Please note that all values here are machine-learned estimates of the indicated method's results, not actual calculations or measurements. Some random noise has been added.

The ML-HSE06 value of the defect-pair binding energy for CdTe (F-43m) containing O at a site normally held by Te and the C_i defect as nearest neighbours (remark: all defects neutral) is 2.2 eV.
For the product of a single Ta interstitial falling into a single N vacancy in AlN (P63mc), the ML-HSE06 pairing energy (isolated neutral defects minus neutral pair, positive if bound) is 3.07 eV.
For an added Cl atom on top of the layer and the Ni adatom in adjacent positions in the monolayer MoTe2 lattice, we find the ML-HSE06 neutral-pair binding energy (positive when the pair is more stable than its separate neutral parts) to be 1.6 eV.
Question: For the 1NN complex of the Sb-on-W substitution with As occupying one W site in monolayer WSe2, what is the neutral complex binding energy in ML-HSE06? Answer: 1.22 eV.
The ML-HSE06 result for the neutral-state binding energy of one Na atom adsorbed on the sheet paired with a single C adatom at nearest-neighbour distance in monolayer MoSe2 is 1.92 eV.
The ML-HSE06 value of the pairwise binding energy for the nearest-neighbour pair of one O atom in an interstitial position and an extra Al atom between lattice sites in rutile TiO2 (remark: all defects neutral) is about 1.5 eV.
Turning to the 1NN complex of Be occupying one Al site with one Li atom in place of a host Al atom in Al2O3 (R-3c), the ML-HSE06 pair binding strength (energy by which the neutral pair lies below its separate neutral constituents) amounts to -0.81 eV.
The value we adopt for the ML-HSE06 pair binding energy (neutral charge states, negative if unbound) of Te substituting for F directly beside an interstitial H atom in CaF2 is about 4.56 eV.
The ML-HSE06 number for the binding energy (separated minus paired, all defects neutral) of the product of the Ru interstitial falling into the V_O defect in θ-Al2O3 is about 4.66 eV.
